{"compound": "Y2Sc2P2S3", "space_group": "Pnnm", "method": "ML-r2SCAN", "C44 [GPa]": 51}